Estimated by a model fitted to DFT

Q: What does estimated HSE06 give for a complex of Ti on the Hf sublattice and interstitial Fe at nearest-neighbour separation in monoclinic HfO2 (remark: shallow levels aren't counted)?
A: The ε(+1/0) referenced to the valence band edge is 3.32 eV.

Q: What does surrogate HSE06 give for N on O's site next to a vacancy of Si in low quartz (SiO2)?
A: The binding energy (positive if they attract) (N_O(-1) + v_Si(-4) → N_O–v_Si(-5)) is -2.43 eV.